Q: What does ML-HSE give for NO20TaW5 (space group Cm)?
A: The predicted band gap is 2.73 eV.

Task: estimate the ML-r²SCAN result for the CoIr–amorphous ZrO2 interface, with 4.5 O/nm² at the interface (remark: a learned potential made the glass; this method failed a lab check).
Answer: effective workfunction Φ_eff 5.16 eV

Task: estimate the ML-r²SCAN result for the (10-12) surface of Zr5Al3C (space group P63/mcm).
Answer: surface energy 1.90 J/m2

Q: What does ML-r2SCAN+rVV10 give for Cmcm Gd3NbO7(100) on P3m1 CuScS2(11-20) (remark: this method failed a lab check)?
A: The work of interfacial separation is 1.58 J/m2.